Properties predicted by machine learning (not simulated directly)

We ran ML-r²SCAN on Ag3In(IO3)6 (P-1) and found that its hole effective mass m_p* is 11.1 m0.

When KMgH2F (P-3m1) is calculated with ML-r²SCAN, the hole effective mass m_p* is 1.11 m0.

When C8H6O2N2S4 (P-1, No. 2) is calculated with ML-r2SCAN+rVV10, the hole effective mass m_p* is 3.4 m0.

We ran ML-r2SCAN+rVV10 on C7H9IN4O4S (P-1, No. 2) and found that its hole effective mass m_p* is 7.4 m0.

We ran ML-r²SCAN on Ga2Ge2O7 (P2/m, No. 10) and found that its hole effective mass m_p* is 4.2 m0.

When Rh4Se3S21F8 (C2/m, No. 12) is calculated with ML-r2SCAN+rVV10, the hole effective mass m_p* is 3.12 m0.

When NaK2NpSe4 (P2/m, No. 10) is calculated with ML-r2SCAN+rVV10, the hole effective mass m_p* is 3.21 m0.

We ran ML-r2SCAN+rVV10 on Ni3P2Se4S4 (Pmmm, No. 47) and found that its hole effective mass m_p* is 1.57 m0.

We ran ML-r2SCAN+rVV10 on Tl5BiSe4 (C2/m, No. 12) and found that its hole effective mass m_p* is 0.35 m0.

We ran ML-r2SCAN+U on Ba3Ra3Ta4Mn2O18 (Cc, No. 9) and found that its hole effective mass m_p* is 10.4 m0.

We ran ML-r2SCAN+rVV10 on LiPbBrCl2 (Cmcm, No. 63) and found that its hole effective mass m_p* is 1.69 m0.

When ordered Hf0.75Ti0.25S2 (Pnma, No. 62) is calculated with ML-r²SCAN, the hole effective mass m_p* is 0.75 m0.